Approximate values from a learned model for known or invented materials (not calculations).

We ran ML-PBEsol on Co₂V₆CN₃ [P6̄m2] and found that its formation energy from the elements is -0.84 eV atom⁻¹.